Compound, Space group, Case, Theory, Remark, Result
calcium magnesium nitride (0001) contacted by SrPd5(10-10), -, -, ML-r2SCAN+rVV10 with HSE06 band edges, this method failed a lab check, electron Schottky barrier 2.58 eV
Sr2Al6PbO13, Pmn21, "Al vacancy, in the growth that favours it most", ML-r2SCAN with HSE06 band edges, further charges may be stable, formation energy with the Fermi level at midgap 5.13 eV
ErFe3B2, P6/mmm, -, ML-r²SCAN, -, B0 170 GPa
SrNdMn2O5 (strontium neodymium manganese oxide), P4/mmm, -, ML-r2SCAN+U, -, G 78 GPa
a-Hf0.47Al0.27Zr0.21Ti0.05O1.86, -, -, ML-r²SCAN, a learned potential made the glass, low-frequency dielectric constant 17.8
LaRu2/H-terminated diamond(111) contact, -, -, ML-r2SCAN with HSE06 band edges, this method failed a lab check, electron Schottky barrier 3.20 eV
Zn2Fe4C3S2 (0001), P-6m2, -, ML-RPBE, -, *CH3 adsorption energy ΔE from RPBE 0.74 eV
Li18Mn2FeBr9N6, C2/c, -, ML-r2SCANh, -, formation energy from the elements -1.17 eV atom⁻¹
Sc3S4 (scandium sulfide), C2/m, (001)-oriented surface, ML-r²SCAN, -, surface energy σ 0.61 J/m^2
NaAgTc2O8 (sodium silver technetium oxide), P-3m1, -, ML-r²SCAN, -, ε∞ 3.32
Zn2CdHg9Se12 (zinc cadmium mercury selenide), P3m1, (11-20)-oriented surface, ML-r2SCAN+rVV10, -, ionization energy 5.56 eV
"largely disordered rhenium/a-HfO2 interface, interfacial oxygen 7 nm⁻²", -, -, ML-r²SCAN, a learned potential made the glass; this method failed a lab check, eWF 4.91 eV
Au2Pb/beryllium telluride (110) contact, -, -, ML-r²SCAN, -, interface energy per unit area 0.46 J/m^2
Sc6As5S (131), C2/m, -, ML-r2SCAN+rVV10, -, electron work function 3.84 eV
monolayer BiOBr on Sn(101), -, -, ML-r2SCAN+rVV10, -, rigid work of separation 0.26 J/m^2
Ti3Cu on amorphous ZrO2, -, -, ML-r²SCAN, a learned potential made the glass, unrelaxed work of adhesion 4.22 J/m^2
BaSr11MgO13 (barium strontium magnesium oxide), I4mm, "interstitial magnesium (Mg(i)) diffusion, ion charge: 2, path: the easiest", ML-HSE06 on a learned potential's paths, -, activation energy for migration 1.01 eV
crystalline Mo3Ga/a-ZrO2 interface, -, -, ML-r²SCAN, a learned potential made the glass, unrelaxed work of adhesion 2.26 J/m^2
NaLi3Br3B21AsF, P4/mmm, -, ML-r2SCAN+rVV10, -, B0 89 GPa
Na2Cd2O3 (sodium cadmium oxide), R-3m, (0001)-oriented surface, ML-r²SCAN, -, surface energy σ 0.51 J/m^2
P63/mmc Re(0001) on Fm-3m SrO(100), -, -, ML-r2SCAN+rVV10, this method failed a lab check, ideal work of separation 1.04 J/m^2
In-Cu-Ir-Pt compound InCu3IrPt3, Imma, -, ML-r²SCAN, -, B0 208 GPa
Ba-Ir-Al compound BaIr2Al9, I4_1/amd, -, ML-r²SCAN, -, plasma energy 2.58 eV
Ag2HgSiTe2S2 (11-2), C2, from the bulk band edges, ML-HSE06, -, ionization energy 5.79 eV
Ca6Hf5PdS18 (calcium hafnium palladium sulfide), P-1, -, ML-r2SCAN+rVV10, without LO-TO splitting, top zone-centre optical mode 375 cm⁻¹
"strontium carbonate (001) contacted by Nb3Pt(100), lattice match 3", -, -, ML-r2SCAN+rVV10 with HSE06 band edges, this method failed a lab check, electron Schottky barrier 1.53 eV
Ti6Ga2C (titanium gallium carbide), P-62m, -, ML-r²SCAN, -, G 88 GPa
Li2BaSnTe4 (lithium barium tin telluride), Pnma, -, ML-r2SCAN+rVV10, -, formation energy from the elements -1.06 eV atom⁻¹
Mg2Fe2Sn2Pd6Rh, Cm, -, ML-r²SCAN, -, formation energy from the elements -0.42 eV atom⁻¹
Th3IrO4H4 (112), P4/mmm, -, ML-r2SCAN+rVV10, -, electron work function 2.70 eV
Cr-Au-Co compound Cr2Au3Co3, R-3m, -, ML-r²SCAN, -, B0 142 GPa
film of molybdenum phosphide (0001) on nickel arsenide (10-10), -, -, ML-r2SCAN+rVV10, this method failed a lab check, ideal work of separation 3.47 J/m^2